Learned estimates of DFT results for possibly hypothetical materials (not simulated directly)

We ran ML-r2SCAN with HSE06's shift on amorphous Zn59W18Si16Ga7 oxide (remark: a learned potential made the glass; this method failed a lab check) and found that its refractive index n at λ = 633 nm is 1.876.
When amorphous Ga₂O₃-PbO (35.1 mol% Ga₂O₃, balance PbO) is calculated with ML-r2SCAN with HSE06's shift (remark: a learned potential made the glass; this method failed a lab check), the refractive index n at λ = 633 nm is 2.153.